Output of a DFT surrogate for real and hypothetical materials:

the La impurity in Ag at T = 800 K was studied in ML-r2SCAN, where its Gibbs energy of GB segregation equals -0.89 eV.

Within ML-r2SCAN, Si in Co at 650 K is found to have a Gibbs energy of GB segregation of -0.28 eV.

the In impurity in Ti at T = 500 K was studied in ML-r2SCAN, where its Gibbs energy of GB segregation equals -0.24 eV.

I in Mo at 800 K was studied in ML-r2SCAN, where its Gibbs energy of GB segregation equals -1.70 eV.

Hf in Cu at 700 K was studied in ML-r2SCAN, where its Gibbs energy of GB segregation equals -0.84 eV.

Within ML-r2SCAN, the H impurity in Ni at T = 650 K is found to have a Gibbs energy of GB segregation of -0.28 eV.

Within ML-r2SCAN, the Tl impurity in Al at T = 700 K is found to have a Gibbs energy of GB segregation of -0.75 eV.

the I impurity in Ag at T = 600 K was studied in ML-r2SCAN, where its Gibbs energy of GB segregation equals -0.63 eV.

the Sb impurity in Rh at T = 750 K was studied in ML-r2SCAN, where its Gibbs energy of GB segregation equals -0.65 eV.

Within ML-r2SCAN, the Pd impurity in Mo at T = 800 K is found to have a Gibbs energy of GB segregation of -1.14 eV.

I in Ni at 450 K was studied in ML-r2SCAN, where its Gibbs energy of GB segregation equals -1.35 eV.

the B impurity in Au at T = 400 K was studied in ML-r2SCAN, where its Gibbs energy of GB segregation equals -0.29 eV.